Learned estimates of DFT results for materials that may not exist.

- ZnSe (110) deposited on BiOF (001): ML-r2SCAN+rVV10 with HSE06 band edges valence offset (film less substrate) 2.50 eV
- amorphous zirconium silicon oxide (Si/(Zr+Si) = 0.11): ML-r2SCAN+rVV10 (remark: a learned potential made the glass) Young's modulus 132 GPa
- Ca5Ni6Ge6 (Im-3m): ML-r2SCAN resistivity at 300 K 30.6 μΩ cm
- HgMo3 (Pm-3n): ML-r2SCAN, quasi-harmonic to first order mean linear thermal expansion at 300 K by r2SCAN 7.3 10⁻⁶/K
- HfCd/amorphous ZrO2 stack: ML-r2SCAN (remark: a learned potential made the glass) unrelaxed work of separation 2.24 J/m²
- Ti4BiTe8 (F-43m): ML-HSE06 predicted band gap 0.31 eV
- Pd7Ag3Zn2La3Ba (Pmc2_1): ML-r2SCAN plasma frequency 2.95 eV
- TbLaN2O8 (Pm): ML-r2SCAN+U and HSE06 static dielectric constant 9.5
- Er2Mn2C3 (C2/m), (310) surface: ML-r2SCAN surface energy 1.62 J/m2
- P-4m2 Ga2AsP(100) [zincblende (110)] on I4/mmm Sr2TiO4(001), fit 2: ML-r2SCAN+rVV10 with HSE06 band edges valence offset (film less substrate) 2.67 eV
- Pm-3m LiTl(110) on F-43m GaAs(110): ML-r2SCAN+rVV10 (remark: this method failed a lab check) work of separation 1.09 J/m²
- Al4Ga3Zn (Pmna): ML-r2SCAN formation energy 0.10 eV/atom
- crystalline Ti3Nb/amorphous HfO2 stack, with 4.5 interfacial O atoms per nm²: ML-r2SCAN (remark: a learned potential made the glass) unrelaxed work of separation 3.82 J/m²
- SnGaIn2 (P4/mmm), (113) face: ML-RPBE adsorption energy of H by RPBE 0.51 eV
- Cu2BaGeSb2Se9 (P-1): ML-r2SCAN+rVV10 hole mass 1.55 m_e
- LiTa2Cd2Si3Mo4O12 (Pm), (021) face: ML-r2SCAN work function 4.28 eV